README: all listed values are machine-learned estimates of what the stated method would give and should not be cited as calculations or measurements. Some random noise has been added.

Note that the surrogate r2SCAN interfacial segregation energy for interstitial Ti at the interface that Si3Ge(001) forms with amorphous Ta0.8B0.2O2.3 (remark: an idealized interface; a learned potential made the glass) is -1.5 eV.
When TiN(001) on LiTaO3(11-20) (lithium niobate structure) with a sheet density of 3.7e14 C atoms per cm² between them (remark: this method failed a lab check: a work of adhesion's change between two substrates) is treated with surrogate r2SCAN+rVV10, the work of separation (relaxed, with the impurity staying on whichever surface gives the lower energy) is 1.2 J/m2.
The surrogate r2SCAN value of the work of separation (relaxed, with the impurity staying on whichever surface gives the lower energy) for the CuAu(101)-on-anti-CdI2-type Nb2C(01-11) interface carrying Mn at 0.62 monolayer coverage (remark: not checked against measurements) is 3.1 J/m².
Surrogate r2SCAN predicts the dopant segregation energy for the BeAu/Si(111) interface with an extra Mn atom between lattice sites (remark: an idealized interface) to be -1.26 eV.
[surrogate HSE06] The neutral-pair binding energy (positive when the pair is more stable than its separate neutral parts) for GeO2 (P42/mnm) with Te on the O sublattice sitting right next to Zr at an interstitial site is -0.76 eV.
